La2Ti4O11 (P63), Co_Ti by an ML model of the study of a defect (r2SCAN, against HSE06's band edges) (remark: further charges may be stable) → defect's formation energy in mid-gap, under the growth that favours it 0.72 eV
FeNiP6 (Pna21) by ML-r2SCAN meta-GGA → electron effective mass 0.92 electron masses
monolayer TiS3 on IrTe2 by ML-r2SCAN+rVV10 → unrelaxed work of separation 0.33 J/m²
Y9Hf4Al7C16 (R3m), (0001) surface by ML-r2SCAN meta-GGA → adsorption energy of C by r2SCAN 2.89 eV
KRhBr4 (Pnna) by ML-r2SCAN+rVV10 → electron effective mass 2.29 electron masses
Sr2SnMoF12 (P-1) by ML-r2SCAN+U → formation energy -3.32 eV per atom
Y3Mg3CoCuO (P-3m1) by ML-r2SCAN meta-GGA → bulk modulus 69 GPa
CaMgTePdO6 (C2/m) by ML-r2SCAN meta-GGA → electron effective mass 4.2 electron masses